Within ML-r2SCAN, CuSc15O24 [R-3] (remark: without LO-TO splitting) is found to have a highest zone-center phonon of 674 cm-1.
Ba6Pd5O15 [R32] was studied in ML-r²SCAN+U (remark: without LO-TO splitting), where its highest zone-center phonon equals 618 cm-1.